A fitted model's guesses for real and hypothetical materials.

We ran ML-r²SCAN on Li$_3$ThFe$_2$ in P6/mmm and found that its plasma frequency is 2.45 eV.